| Crystal | Space group | Case | Method | Result |
|---|---|---|---|---|
| UAsSr | I4/mmm, tetragonal | - | ML-HSE06 | estimated bandgap energy 0.00 eV |
| Co₃GaCr₂LaCs₃O₁₂ | P3m1, trigonal | - | ML-r2SCAN+U | E_f -2.03 eV atom⁻¹ |
| NiOsSc₂ | P4/mmm, tetragonal | - | ML-r2SCAN | estimated bandgap energy 0.00 eV |
| YMn13Ga3B2C6 | P31m | (10-10) surface | ML-r2SCAN | E_vac − E_F 4.02 eV |
| VScN₂ | P6₃/mmc, hexagonal | (10-10) face | ML-r2SCAN+rVV10 | γ_surf 2.39 J m-2 |
| ZnZr₂Cs₈O₉ | P-1, triclinic | - | ML-r2SCAN | average electron effective mass 0.50 m0 |
| W₄Ti₃B₈ | P4₂mc, tetragonal | - | ML-r2SCAN | Drude plasma frequency 3.53 eV |
| Ba₂AsSe | I4₁/amd, tetragonal | (001) face | ML-r2SCAN | E_vac − E_VBM 3.11 eV |